crystal & symmetry & system & functional & IP [eV] \\
\hline
KYS2 & R-3m & (0001) surface, from the bulk band edges & ML-hybrid DFT (HSE06) & 2.45 \\
ordered Hf0.5Ti0.5OS (10-2) surface & P21, monoclinic & from the bulk band edges & ML-DFT (r2SCAN) & 6.80 \\
KSO3Cl & P-3m1 & (10-12) surface, from the bulk band edges & ML-DFT (r2SCAN) & 7.57 \\
Nb2SnMg2O8 (001) surface & C2/c, monoclinic & from the bulk band edges & ML-hybrid DFT (HSE06) & 6.80 \\